| crystal | symmetry | functional | E$_{surf}$ [J m-2] |
|---|---|---|---|
| (0 1 1) La$_4$Ge$_3$As$_3$P surface | Immm | ML-r²SCAN+rVV10 | 0.84 |
| (1 1 6) Ti$_4$In$_4$Bi$_{12}$PdAu$_3$ surface | I$\bar{4}$m2 | ML-r²SCAN+rVV10 | 0.71 |